junction between AlGaSb (12.5% Al) and AlAsSb (50% Sb), (001) orientation, at the in-plane lattice constant of InP / ML-HSE06 with spin–orbit coupling (remark: this method failed a lab check) / hole barrier from the first layer into the second 0.90 eV
junction between InGaAs (81.25% In) and In0.6875Ga0.3125As0.75Sb0.25, (001) orientation, at the in-plane lattice constant of InP / ML-HSE06 with spin–orbit coupling (remark: this method failed a lab check) / hole barrier from the first layer into the second -0.30 eV
junction between In0.25Ga0.75As0.1875Sb0.8125 and Al0.875Ga0.125As0.375Sb0.625, (001) orientation, at the in-plane lattice constant of InP / ML-HSE06 with spin–orbit coupling (remark: this method failed a lab check) / hole barrier from the first layer into the second 0.67 eV
Si0.5625Ge0.4375/GaAs0.875Sb0.125 on Ge(110) / ML-HSE06 with spin–orbit coupling (remark: this method failed a lab check) / hole barrier from the first layer into the second 0.00 eV
junction between GaAsP (6.25% P) and InGaAs (6.25% In), (001) orientation, at the in-plane lattice constant of In0.1875Al0.8125P / ML-HSE06 with spin–orbit coupling (remark: this method failed a lab check) / hole barrier from the first layer into the second -0.08 eV
Cd0.9375Mg0.0625S0.5Se0.5/Hg0.25Mg0.75S0.625Te0.375 on MgSe0.8125Te0.1875(001) / ML-HSE06 with spin–orbit coupling (remark: this method failed a lab check) / hole barrier from the first layer into the second -0.38 eV
In0.875Ga0.125P/In0.5Al0.375Ga0.125As on AlP(001) / ML-HSE06 with spin–orbit coupling (remark: this method failed a lab check) / hole barrier from the first layer into the second -0.32 eV
junction between In0.25Al0.125Ga0.625As and In0.4375Al0.5Ga0.0625As, (001) orientation, at the in-plane lattice constant of InP / ML-HSE06 with spin–orbit coupling (remark: this method failed a lab check) / hole barrier from the first layer into the second 0.28 eV
junction between SiGe (18.75% Ge) and AlAsSb (25% Sb), (001) orientation, at the in-plane lattice constant of Si0.75Ge0.25 / ML-HSE06 with spin–orbit coupling (remark: this method failed a lab check) / hole barrier from the first layer into the second -0.20 eV
junction between In0.1875Ga0.8125As0.25P0.5625Sb0.1875 and AlP, (001) orientation, at the in-plane lattice constant of GaP / ML-HSE06 with spin–orbit coupling (remark: this method failed a lab check) / hole barrier from the first layer into the second 1.43 eV
junction between AlAsSb (18.75% Sb) and Zn0.4375Mg0.5625S0.1875Se0.8125, (001) orientation, at the in-plane lattice constant of ZnSe / ML-HSE06 with spin–orbit coupling (remark: this method failed a lab check) / hole barrier from the first layer into the second 1.49 eV
junction between InAlAs (68.75% In) and InAsP (81.25% P), (110) orientation, at the in-plane lattice constant of InP / ML-HSE06 with spin–orbit coupling (remark: this method failed a lab check) / hole barrier from the first layer into the second 0.23 eV
junction between InAs and CdMgSe (12.5% Cd), (110) orientation, at the in-plane lattice constant of InP / ML-HSE06 with spin–orbit coupling (remark: this method failed a lab check) / hole barrier from the first layer into the second 1.84 eV
junction between AlGaSb (43.75% Al) and InAlAs (50% In), (001) orientation, at the in-plane lattice constant of In0.75Al0.25As / ML-HSE06 with spin–orbit coupling (remark: this method failed a lab check) / hole barrier from the first layer into the second 0.79 eV
junction between SiGe (46.875% Ge) and InGaP (43.75% In), (001) orientation, at the in-plane lattice constant of Ge / ML-HSE06 with spin–orbit coupling (remark: this method failed a lab check) / hole barrier from the first layer into the second 0.57 eV
junction between InAsP (81.25% P) and SiGe (87.5% Ge), (001) orientation, at the in-plane lattice constant of In0.8125Al0.1875P / ML-HSE06 with spin–orbit coupling (remark: this method failed a lab check) / hole barrier from the first layer into the second -0.77 eV